## ZnF₅ (F-43m, cubic)
ML-r2SCAN results
incompressibility: 32.7 GPa

## MgRuIr4Ga2 (P4/mmm)
ML-r2SCAN results
incompressibility: 247 GPa

## Ti2Zn3Ga (P-31m)
ML-r2SCAN results
incompressibility: 116 GPa

## LiPbSiO₃(OH) (P2₁, monoclinic)
ML-r2SCAN+D4 results
incompressibility: 53 GPa

## ScZrMoO₆ (P4₂nm, tetragonal)
ML-r2SCAN+U results
incompressibility: 208 GPa

## YHf₂SiS₂ (P4mm, tetragonal)
ML-r2SCAN results
incompressibility: 120 GPa

## CuHfTaTe5 (Pc)
ML-r2SCAN+rVV10 results
incompressibility: 32.0 GPa

## Ta3AlTeRu (R-3)
ML-r2SCAN results
incompressibility: 131 GPa